Approximate values: calculated results with some random noise added.

Result for nitrogen substituting for oxygen in hexagonal La2O3, approximate PBE0 level, metastable trap level E_t − E_v (0/1+): 2.7 eV.
For the upper limit on E_mig for 3D diffusion of migration of the calcium interstitial in tetragonal SnO2 (P4_2/mnm, rutile, charge state +2), approximate r²SCAN yields about 1.79 eV.
Density functional theory with approximate LDA (Quantum ESPRESSO, on a learned potential's structure) puts the segregation energy per defect for the S-doped Ru (11-23) grain boundary (dopant at interstitial position 2, large-volume Ru site vacant) at -3.2 eV.
Question: For an interstitial lithium impurity at the film-substrate interface of GaP on Si(001) (areal density 1.69 × 10¹⁴ cm⁻²), what is the energy to move the dopant from the silicon interior to the GaP interior in approximate r²SCAN? Answer: about 0.35 eV.
In approximate r2SCAN (VASP, relaxed), the change in electron Schottky barrier height associated with As replacing Si in atomic plane 1 of the interface between amorphous Ti0.50Si0.50 and Si (site 5, coordinated to 1 Ti and 4 Si, wide sample 6) is about 0.03 eV.
The approximate r²SCAN E_bind ((C(Si)–P(Si)) (q = -1) formed from C(Si) (q = 0) + P(Si) (q = -1), energy cost of separating the pair) for the carbon–phosphorus complex (C(Si)–P(Si)) in α-quartz SiO2 (remark: the host may rearrange around C_Si–P_Si(-1)) is about 1.24 eV.
For the migration barrier in the (0 0 1) plane for migration of the potassium interstitial in AlN (charge state +1) (remark: r2SCAN's barrier changed by +0.34 eV from the smaller supercell to the larger, so it may not be converged in the cell's size), the approximate r²SCAN value is 1.51 eV.
For a-ZrO2 with a largely disordered Al3Lu overlayer, interfacial oxygen 4.5 nm⁻² (remark: a learned potential made the glass), we find the approximate r²SCAN W_sep (unrelaxed) to be about 3.63 J m-2.
Note that the approximate HSE E_bind (neutral pair from neutral constituents, energy cost of separating the pair) for the vacancy–hydrogen complex (V(O)–H(i)) in MgO (remark: the atom fills the vacancy) is 2.84 eV.
Turning to the aluminum–aluminum complex (Al(Zn)–Al(Zn)) in ZnSe, the approximate r²SCAN E_rel (lowest found at r = 5.67 Å, q = +2, zero at the nearest pair) amounts to -0.3 eV.
Modelling migration of the cobalt interstitial in cubic In2O3 (Ia-3, bixbyite, charge state +3) (remark: At the highest saddle the closed shell isn't the lowest electronic state; If the spin changes on the way, to 2 unpaired electrons, the barrier in r2SCAN in the smaller cell could be as low as 1.27 eV; If the spin changes on the way, to 4 unpaired electrons, the barrier in r2SCAN could be as low as 1.04 eV; If the spin changes on the way, to 4 unpaired electrons, the barrier in HSE06 could be as low as 0.83 eV) with approximate HSE, one finds that the migration barrier for 3D percolation is 1.78 eV.
The entry for migration of the nickel interstitial in MgO (charge state 0) records the approximate HSE migration barrier for 3D percolation as about 1.1 eV.
Result for S migration by the interstitial mechanism in La2O3 (P-3m1, hexagonal, charge +2), approximate HSE level, migration barrier in the (0 0 1) plane: 0.83 eV.
The solute energy measured from the principal interface site (substitutional for Ga, third GaN atomic plane) that approximate r²SCAN assigns to the Cd-for-Al or Cd-for-Ga substitution at the heterointerface of Al0.25Ga0.75N on (0001)-oriented GaN (areal density 2.85 × 10¹⁴ cm⁻²) is 0.03 eV.
The entry for the fluorine–gallium complex (F(O)–Ga(In)) in bixbyite In2O3 (Ia-3) records the approximate HSE E_bind (neutral pair from neutral constituents, energy cost of separating the pair) as about -0.6 eV.
